{"formula": "CrLiKSe₄", "sg": "Pna2₁, #33", "case": "(110) slab", "xc": "ML-DFT (r2SCAN)", "surface energy γ [J m-2]": 0.2}
{"formula": "Ag₂CS₃", "sg": "P2₁/m, #11", "case": "(10-1) slab", "xc": "ML-r2SCAN+rVV10", "surface energy γ [J m-2]": 0.2}
{"formula": "CeTl₂SeS₂", "sg": "P2₁/m, #11", "case": "(001) slab", "xc": "ML-r2SCAN+rVV10", "surface energy γ [J m-2]": 0.3}
{"formula": "Ti₄In₅Se₁₄", "sg": "C2/m, #12", "case": "(001) slab", "xc": "ML-r2SCAN+rVV10", "surface energy γ [J m-2]": 0.3}
{"formula": "ZnCu₄O₃", "sg": "P6₃/mmc, #194", "case": "(11-24) slab", "xc": "ML-DFT (r2SCAN)", "surface energy γ [J m-2]": 0.7}
{"formula": "NaCaAlAs2", "sg": "Cmc21", "case": "(310) surface", "xc": "ML-r2SCAN+rVV10", "surface energy γ [J m-2]": 0.8}
{"formula": "Sr3SnO", "sg": "Pnma", "case": "(121) surface", "xc": "ML-r2SCAN+rVV10", "surface energy γ [J m-2]": 0.8}
{"formula": "Ta₆Y₂₄As₃P₁₂SeS₁₀", "sg": "R-3m, #166", "case": "(10-17) slab", "xc": "ML-DFT-PBEsol", "surface energy γ [J m-2]": 1.2}
{"formula": "AuAgPt₂", "sg": "C2/m, #12", "case": "(310) slab", "xc": "ML-r2SCAN+D4", "surface energy γ [J m-2]": 1.5}
{"formula": "ScGeO", "sg": "P4/nmm, #129", "case": "(001) slab", "xc": "ML-DFT (r2SCAN)", "surface energy γ [J m-2]": 1.1}
{"formula": "IrOCl3", "sg": "P42/mnm", "case": "(110) surface", "xc": "ML-r2SCAN+rVV10", "surface energy γ [J m-2]": 0.2}
{"formula": "RuFe₂HgO₆", "sg": "R-3m, #166", "case": "(0001) slab", "xc": "ML-r2SCAN+U", "surface energy γ [J m-2]": 0.7}